Surrogate-model predictions

## Hf0.5Zr0.5O2 in hafnia's polar orthorhombic form, with Hf and Zr in alternate (001) planes, complex of an In_Hf substitution and substitutional Sr on the Hf sublattice
ML-predicted HSE06 results
remark: shallow levels aren't counted
ε(+1/0) − E_V: 0.61 eV